| Compound | Space group | Functional | Shear elastic modulus [GPa] |
|---|---|---|---|
| orthorhombic Ti$_{8}$Be$_{18}$B$_{3}$Au$_{8}$N$_{18}$ | Pmc2$_{1}$ | ML-r2SCAN | 115 |